amorphous Ge$_{0.09}$Si$_{0.06}$Te$_{0.12}$Se$_{0.73}$; ML-r2SCAN+D3 (remark: a learned potential made the glass); predicted E$_{g}$ (without band tails): 1.56 eV
amorphous Ti$_{0.42}$Al$_{0.4}$Sc$_{0.18}$O$_{1.71}$; ML-HSE (remark: a learned potential made the glass); predicted energy gap including band tails: 4.30 eV